These calculated values have been blurred a little, so none is exact

{"formula": "4H-SiC", "case": "boron dopant on a silicon site adjacent to the oxygen interstitial (B_Si–Oᵢ)", "xc": "approximate HSE06", "remark": "B_Si–O_i(+1) can rearrange into a lower defect; B_Si–O_i can rearrange into a lower defect", "association energy (energy cost of separating the pair) for B_Si⁰ + Oᵢ⁺ → (B_Si–Oᵢ)⁺ [eV]": 2.34}
{"formula": "hexagonal GaN", "case": "carbon dopant on a nitrogen site adjacent to the hydrogen interstitial (C_N–Hᵢ)", "xc": "approximate HSE06", "association energy (energy cost of separating the pair) for EF at the CBM [eV]": 0.55}
{"formula": "β-Ga₂O₃", "sg": "No. 12", "case": "magnesium dopant on a gallium site adjacent to a silicon dopant on a gallium site (MgGa–SiGa)", "xc": "approximate HSE06", "association energy (energy cost of separating the pair) for Mg_Ga⁰ + Si_Ga⁺ → (Mg_Ga–Si_Ga)⁺ [eV]": 0.47}
{"formula": "corundum (Al₂O₃)", "case": "chlorine dopant on an oxygen site adjacent to a hafnium dopant on an aluminum site (ClO–HfAl)", "xc": "approximate HSE06", "association energy (energy cost of separating the pair) for Cl_O⁺ + Hf_Al⁺ → (Cl_O–Hf_Al)²⁺ [eV]": -0.5}
{"formula": "diamond cubic Si", "sg": "No. 227", "case": "substitutional selenium atom adjacent to a substitutional selenium atom (SeSi–SeSi)", "xc": "approximate HSE06", "association energy (energy cost of separating the pair) for EF at the VBM [eV]": 0.36}
{"formula": "m-HfO₂", "case": "tantalum dopant on a hafnium site adjacent to an yttrium dopant on a hafnium site (TaHf–YHf)", "xc": "approximate HSE06", "association energy (energy cost of separating the pair) for Ta_Hf⁰ + Y_Hf⁻ → (Ta_Hf–Y_Hf)⁻ [eV]": 0.31}
{"formula": "cubic GaAs", "case": "gallium on the arsenic site adjacent to an arsenic monovacancy (GaAs–VAs)", "xc": "approximate HSE06", "remark": "Ga_As–v_As can rearrange into a lower defect; v_As can rearrange into a lower defect", "association energy (energy cost of separating the pair) for neutral pair from neutral constituents [eV]": 1.46}
{"formula": "monoclinic ZrHfO₄", "sg": "No. 7", "case": "aluminum dopant on a hafnium site adjacent to an oxygen monovacancy (AlHf–VO), ordered alloy", "xc": "approximate HSE06", "association energy (energy cost of separating the pair) for EF at the CBM [eV]": -0.24}
{"formula": "monoclinic ZrO₂", "case": "nitrogen dopant on an oxygen site adjacent to an oxygen monovacancy (NO–VO)", "xc": "approximate HSE06", "association energy (energy cost of separating the pair) for neutral pair from neutral constituents [eV]": 2.22}
{"formula": "alpha-quartz SiO₂", "sg": "No. 154", "case": "magnesium dopant on a silicon site adjacent to the fluorine interstitial (Mg_Si–Fᵢ)", "xc": "approximate HSE06", "remark": "Mg_Si–F_i(+2) can rearrange into a lower defect; the host may rearrange around Mg_Si–F_i(+2); Mg_Si–F_i can rearrange into a lower defect; the host may rearrange around Mg_Si(+1); a lower state of Mg_Si(+1) may be missing; F_i(+1) can rearrange into a lower defect; F_i can rearrange into a lower defect", "association energy (energy cost of separating the pair) for Mg_Si⁺ + Fᵢ⁺ → (Mg_Si–Fᵢ)²⁺ [eV]": 1.39}